A fitted model's guesses for known or invented materials.

When a β-Al1.25Ga0.75O3/β-Al1.5In0.25Ga0.25O3 heterostructure on β-Al1.25Ga0.75O3(001) is calculated with an ML model of a dielectric-dependent hybrid with spin–orbit coupling (remark: this method failed a lab check), the electron barrier from the first layer into the second is -0.34 eV.
When a SrHf0.5Sn0.5O3/LaScO3 heterostructure on SrZr0.5Hf0.5O3(001) is calculated with an ML model of a dielectric-dependent hybrid with spin–orbit coupling (remark: this method failed a lab check), the electron barrier from the first layer into the second is 0.06 eV.
When a SrSnO3/KTaO3 heterostructure on LaInO3(001) is calculated with an ML model of a dielectric-dependent hybrid with spin–orbit coupling (remark: this method failed a lab check), the electron barrier from the first layer into the second is 0.04 eV.
We ran an ML model of a dielectric-dependent hybrid with spin–orbit coupling on a PbHfO3/CaHfO3 heterostructure on SrSnO3(001) (remark: this method failed a lab check) and found that its electron barrier from the first layer into the second is 2.16 eV.
We ran an ML model of a dielectric-dependent hybrid with spin–orbit coupling on a Ba0.5Pb0.5SnO3/YLuO3 heterostructure on LaAl0.75Ga0.25O3(001) (remark: this method failed a lab check) and found that its electron barrier from the first layer into the second is 3.58 eV.
We ran an ML model of a dielectric-dependent hybrid with spin–orbit coupling on a PbSn0.75Ti0.25O3/BiGa0.75In0.25O3 heterostructure on KNbO3(001) (remark: this method failed a lab check) and found that its electron barrier from the first layer into the second is 0.17 eV.
When a PbTiO3/AgNbO3 heterostructure on SrGeO3(001) is calculated with an ML model of a dielectric-dependent hybrid with spin–orbit coupling (remark: this method failed a lab check), the electron barrier from the first layer into the second is -0.55 eV.
When PbHfO3/Ba0.5Pb0.5ZrO3 on PrScO3(001) is calculated with an ML model of a dielectric-dependent hybrid with spin–orbit coupling (remark: this method failed a lab check), the electron barrier from the first layer into the second is 0.50 eV.
When a SrTiO3/LaIn0.25Y0.75O3 heterostructure on GdScO3(001) is calculated with an ML model of a dielectric-dependent hybrid with spin–orbit coupling (remark: this method failed a lab check), the electron barrier from the first layer into the second is 2.78 eV.
When β-Al0.75Ga1.25O3/β-Al0.25In0.25Ga1.5O3 on β-Al1.25Ga0.75O3(001) is calculated with an ML model of a dielectric-dependent hybrid with spin–orbit coupling (remark: this method failed a lab check), the electron barrier from the first layer into the second is -0.77 eV.
When a La0.5Bi0.5AlO3/BiAlO3 heterostructure on NdScO3(001) is calculated with an ML model of a dielectric-dependent hybrid with spin–orbit coupling (remark: this method failed a lab check), the electron barrier from the first layer into the second is -0.94 eV.
When a KNb0.25Sb0.75O3/SrTiO3 heterostructure on LaScO3(001) is calculated with an ML model of a dielectric-dependent hybrid with spin–orbit coupling (remark: this method failed a lab check), the electron barrier from the first layer into the second is 1.28 eV.